Estimates, from a fitted model

# ML-estimated thermal conductivity [W/(m K)]; ML-estimated formation enthalpy [eV/atom]; ML-estimated volume per atom [Å^3]; ML-estimated bulk modulus B [GPa]
K3Zn2CoSb3, 1.3 -0.42 28.9 28.1
SnS3, 2.8 -0.49 22.6 28.4
Mg2AsH4F13, 2.1 -2.54 11.06 20.3
BaSr2As2, 1.9 -1.28 35.5 31.2
Cl4RbSc, 1.3 -2.40 29.1 17.4
Tb0.7In3.3GeS4 (#205), 1.1 -0.87 24.2 42.3
Zn0.74Mg0.26Se (#186), 4.3 -1.03 23.5 60
MnAl2Te4, 2.6 -0.60 31.1 32.7